Surrogate-model predictions

cubic CeO2(111)/trigonal CuScS2(11-20) was studied in estimated r²SCAN+rVV10, where its ideal work of separation equals 1.07 J m-2. Within estimated r²SCAN+rVV10, cubic HfN(100)/trigonal Ta2C(10-10) is found to have an ideal work of separation of 4.15 J m-2. Within estimated r²SCAN+rVV10, hexagonal Ta2AlC(0001)/orthorhombic CoB(001) is found to have an ideal work of separation of 6.72 J m-2. cubic ScPd3(111)/L12 ThRh3(100) was studied in estimated r²SCAN+rVV10, where its ideal work of separation equals 3.54 J m-2. Within estimated r²SCAN+rVV10, body-centered cubic W(100)/orthorhombic PdGe(101) is found to have an ideal work of separation of 3.99 J m-2. Within estimated r²SCAN+rVV10, cubic ErSb(100)/cubic TaN(100) is found to have an ideal work of separation of 1.63 J m-2. delafossite PtCoO2(0001)/hexagonal KSnAs(10-10) was studied in estimated r²SCAN+rVV10 (remark: this method failed a lab check: work of separation), where its ideal work of separation equals 2.71 J m-2. body-centered cubic Ta(100)/monoclinic Ga2Se3(010) was studied in estimated r²SCAN+rVV10 (remark: this method failed a lab check: work of separation), where its ideal work of separation equals 2.6 J m-2. Within estimated r²SCAN+rVV10, P63/mmc Zn(0001) on I4/mcm W5Si3(110) is found to have an ideal work of separation of 2.92 J m-2. bct In(101)/tetragonal CuAl2(101) was studied in estimated r²SCAN+rVV10, where its ideal work of separation equals 1.49 J m-2. Within estimated r²SCAN+rVV10, P-3m1 MgI2(0001) on Fm-3m KF(100) is found to have an ideal work of separation of 0.16 J m-2. cubic TaC(100)/cubic KCl(100) was studied in estimated r²SCAN+rVV10 (remark: this method failed a lab check: work of separation), where its ideal work of separation equals 0.47 J m-2. cubic RuAl(100)/monoclinic As2Te3(001) was studied in estimated r²SCAN+rVV10 (remark: this method failed a lab check: work of separation), where its ideal work of separation equals 3.98 J m-2. Within estimated r²SCAN+rVV10, tetragonal TiAl3(112)/A15 Nb3Te(110) is found to have an ideal work of separation of 4.2 J m-2. orthorhombic Rb2PtS2(011)/zircon-type ThSiO4(100) was studied in estimated r²SCAN+rVV10, where its ideal work of separation equals 0.95 J m-2. cubic YbHg(111)/face-centered cubic Th(111) was studied in estimated r²SCAN+rVV10, where its ideal work of separation equals 1.87 J m-2. tetragonal Ni3P(110)/hexagonal Y5Ge3(10-10) was studied in estimated r²SCAN+rVV10, where its ideal work of separation equals 2.87 J m-2. tetragonal Mo3B2(110)/orthorhombic RuGa2(010) was studied in estimated r²SCAN+rVV10 (remark: this method failed a lab check: work of separation), where its ideal work of separation equals 4.16 J m-2. hexagonal BaAg5(0001)/cubic Nb3Pt(110) was studied in estimated r²SCAN+rVV10, where its ideal work of separation equals 2.66 J m-2. Within estimated r²SCAN+rVV10, P63/mmc Be(0001) on P4/mmm BaNb4O6(001) is found to have an ideal work of separation of 1.37 J m-2. Within estimated r²SCAN+rVV10, cubic ZrO2(111)/trigonal Hf2N2S(01-11) is found to have an ideal work of separation of 1.26 J m-2. cubic ZnSe(110)/tetragonal InGaP2(100) [zincblende (110)] was studied in estimated r²SCAN+rVV10, where its ideal work of separation equals 1.42 J m-2. Within estimated r²SCAN+rVV10, Fm-3m NdN(100) on Pa-3 PtP2(100) is found to have an ideal work of separation of 1.74 J m-2. hexagonal Ti(10-11)/orthorhombic InBr(010) was studied in estimated r²SCAN+rVV10 (remark: this method failed a lab check: work of separation), where its ideal work of separation equals 1.68 J m-2. tetragonal Zr3Si(100)/orthorhombic Cu3Sn(001) was studied in estimated r²SCAN+rVV10, where its ideal work of separation equals 2.78 J m-2. Within estimated r²SCAN+rVV10, rhombohedral RbDyO2(10-14)/cubic GaSb(110) is found to have an ideal work of separation of 0.51 J m-2. C2/m GaTe(20-1) on Pnma SrZrO3(010) was studied in estimated r²SCAN+rVV10, where its ideal work of separation equals 0.36 J m-2. Within estimated r²SCAN+rVV10, Pm-3m BaMoO3(110) on I-42d CuAlS2(101) (remark: this method failed a lab check: work of separation) is found to have an ideal work of separation of 1.58 J m-2. Within estimated r²SCAN+rVV10, trigonal BaZnO2(01-12)/defect chalcopyrite ZnIn2Te4(100) is found to have an ideal work of separation of 0.51 J m-2. C2/m TaTe2(20-1) on Im-3m K(110) was studied in estimated r²SCAN+rVV10, where its ideal work of separation equals 0.94 J m-2. a Be(0001)/rutile-structured TiO2(100) stack was studied in estimated r²SCAN+rVV10 (remark: this method failed a lab check: a work of adhesion's change between two substrates), where its ideal work of separation equals 1.37 J m-2. Within estimated r²SCAN+rVV10, monoclinic Pd7Se2(001)/tetragonal ZnSnP2(100) (remark: this method failed a lab check: work of separation) is found to have an ideal work of separation of 2.29 J m-2.